Surrogate-model predictions for known or invented materials (not calculations):

crystal	method	remark	formation energy E_f [eV atom⁻¹]
a-Sb0.35Te0.48Se0.17	ML-r2SCAN+rVV10	a learned potential made the glass	0.0
amorphous Ti58Al24W18 oxide	ML-r2SCAN+rVV10	a learned potential made the glass	-3.0